Neither calculated nor measured, every value below is a machine-learned model's estimate of what the named method would find. Some random noise has been added.

For a defect pair in rutile SnO2 with an extra Au atom between lattice sites next to Ga occupying one Sn site, the defect binding energy (pair and separate parts all uncharged, positive means bound) at the ML-estimated HSE06 level of theory is 1.9 eV.
The binding energy (separated minus paired, all defects neutral) obtained with ML-estimated HSE06 for a vacancy left by a missing Mo atom immediately neighbouring the Hf interstitial in MoS2 (P63/mmc) is 5.8 eV.
The pair stabilization energy (energy saved by combining two neutral defects into a neutral complex) for the nearest-neighbour configuration of interstitial Co and the Nb_i defect in CeO2 (Fm-3m), according to ML-estimated HSE06, is about 1.0 eV.
In the case of a pair of adjacent defects in zinc-blende GaSb comprising a single Cl interstitial and the Ta_i defect, the binding energy (drop in energy from two distant neutral defects to one neutral pair) from ML-estimated HSE06 is about 1.0 eV.
For Pt occupying one In site with one Au atom in place of a host In atom as its nearest neighbour in InP (F-43m), the ML-estimated HSE06 pair binding strength (energy by which the neutral pair lies below its separate neutral constituents) is about 0.3 eV.
According to ML-estimated HSE06, the binding energy (energy released when two neutral defects form a neutral pair) for an empty N lattice site directly beside La substituting for Si in orthorhombic Si2N2O equals about 3.6 eV.
ML-estimated HSE06 predicts the binding energy (neutral pair relative to its separate neutral parts, positive if bound) for a defect pair in tetragonal SrTiO3 with an interstitial Al atom next to the Ga-on-Sr substitution to be 3.76 eV.
The short answer is that the ML-estimated HSE06 binding energy for a defect pair in InGaZnO4 (P2/m) with substitutional Hf on the In site next to a single Li interstitial (remark: all defects neutral) is 0.3 eV.
For one Bi atom in place of a host O atom paired with an interstitial Pt atom at nearest-neighbour distance in In2O3 (Ia-3), the association energy (energy released on pairing, with all species neutral) at the ML-estimated HSE06 level of theory is 2.71 eV.
For one Te atom in place of a host O atom directly beside the Au_i defect in CeO2 (Fm-3m), the pair binding energy (energy of the isolated neutral defects minus that of the neutral pair) at the ML-estimated HSE06 level of theory is 0.7 eV.
Our ML-estimated HSE06 estimate of the pair binding energy (energy of the isolated neutral defects minus that of the neutral pair) for the 1NN complex of Nb on the Si sublattice with a vacancy on the N sublattice in β-Si3N4 is 2.6 eV.
This section concerns the O vacancy and one Ca atom in place of a host Mg atom on neighbouring sites in rock-salt MgO, whose pairing energy (isolated neutral defects minus neutral pair, positive if bound) in ML-estimated HSE06 is 0.3 eV.
